Within ML-r²SCAN with HSE06 band edges, C on P's site in SrCaZnP2 in Cmc21 (remark: further charges may be stable) is found to have a (0/−1) defect level above the top of the valence band of 0.23 eV.
The (100) surface of NpGaAlGe in I-4m2 was studied in ML-r²SCAN, where its electron work function equals 3.90 eV.